Estimates for ideal, clean interfaces

R-3m PdCoO2(01-12) on C2/m AlNbO4(001) / estimated r2SCAN+rVV10 (remark: this method failed a lab check: work of separation) / work of separation: 1.2 J/m²